Estimates for ideal, clean interfaces

ML-r²SCAN+rVV10 gives V<sub>6</sub>C<sub>5</sub>(0001) on PtIn<sub>2</sub>(110) an ideal work of separation (W<sub>sep</sub>) of 2.7 J m-2.